Surrogate-model predictions

Compound & Functional & Remark & Work of separation [J/m²] \\
\hline
Cmcm V2B3(010) on Im-3m K(110) & estimated r2SCAN+rVV10 & - & 0.71 \\
P213 PtAl(111) on C2/m CuAl(001) & estimated r2SCAN+rVV10 & - & 3.52 \\
cubic HoTl(100)/hexagonal WS2(0001) & estimated r2SCAN+rVV10 & this method failed a lab check: work of separation & 1.63 \\
orthorhombic ZrSi(010)/trigonal HfSe2(0001) & estimated r2SCAN+rVV10 & this method failed a lab check: work of separation & 0.35 \\
rhombohedral PdCoO2(01-12)/rhombohedral La4Ti3O12(0001) & estimated r2SCAN+rVV10 & this method failed a lab check: work of separation & 0.94 \\
cubic LiZn(111)/cubic Ar(100) & estimated r2SCAN+rVV10 & this method failed a lab check: work of separation & 0.11 \\
trigonal La2O2S(0001)/orthorhombic LaOS(110) & estimated r2SCAN+rVV10 & - & 0.79 \\
L12 Ni3Si(110)/D03 Fe3Si(111) & estimated r2SCAN+rVV10 & - & 5.33 \\
fcc Co(111)/cubic BaF2(111) & estimated r2SCAN+rVV10 & this method failed a lab check: work of separation & 0.53 \\
hexagonal Nb3S4(11-20)/tetragonal Zr2Ni(101) & estimated r2SCAN+rVV10 & - & 2.25 \\
trigonal Ti2O(0001)/cubic Ti2C(111) & estimated r2SCAN+rVV10 & - & 5.42 \\
V(110) in contact with calcite-type MgCO3(10−14) & estimated r2SCAN+rVV10 & this method failed a lab check: a work of adhesion's change between two substrates & 0.86 \\